Task: estimate the ML-r²SCAN result for CuBe2GaSe4 (No. 121).
Answer: birefringence 0.03

Task: estimate the ML-r²SCAN and PBEsol+U result for Ba3Y2Hf2Si16N28 (No. 156).
Answer: largest longitudinal d 2 pC/N

Task: estimate the ML-r²SCAN result for Rb8Al3Fe3Ge6O24 (No. 157).
Answer: net moment 0.06 μB/atom

Task: estimate the ML-r²SCAN result for Li5In (No. 65).
Answer: colour CIELAB (L*) 87

Task: estimate the ML-r²SCAN+rVV10 result for Li3AmTe6 (No. 146).
Answer: volume 28 Å³/atom

Task: estimate the ML-r²SCAN result for ZnLu2Ir2 (No. 127).
Answer: universal anisotropy index 0.8

Q: What does ML-r²SCAN with HSE06's shift give for amorphous In0.63W0.37O2.055 (remark: a learned potential made the glass; this method failed a lab check)?
A: The refractive index at 633 nm is 2.03.

Task: estimate the ML-r²SCAN+rVV10 result for PH4TcO4 (No. 88).
Answer: gap slope with pressure -24 meV/GPa

Q: What does ML-r²SCAN+rVV10 give for Sc6IrBr10 (No. 2)?
A: The log moment slope with log volume is 0.2.

Task: estimate the ML-r²SCAN result for Co7Ga2Yb (No. 139).
Answer: mean interband ε2 from 800 to 2500 nm 47

Q: What does ML-r²SCAN give for PbCu2SiS4 (No. 154)?
A: The mean longitudinal polar phonon is 20 meV.

Task: estimate the ML-r²SCAN shifted to the HSE06 gap result for AgNb(VO4)2 (No. 164).
Answer: refractive index at 589 nm (along c) 2.2

Task: estimate the ML-r²SCAN result for Ti3Sn2Se2 (No. 166).
Answer: highest plasma frequency 3.5 eV

Task: estimate the ML-r²SCAN+rVV10 with HSE06 band edges result for the HfS2(0001) [P-3m1]/PbCl2(101) [Pnma] heterojunction.
Answer: conduction offset (film less substrate) -1.5 eV

Q: What does ML-r²SCAN+U and HSE06 give for Zn3NiGa8O16 (No. 115)?
A: The largest shear d is 0.4 pC/N.

Task: estimate the ML-r²SCAN result for Mn2Pd6B (No. 123).
Answer: Young's modulus 155 GPa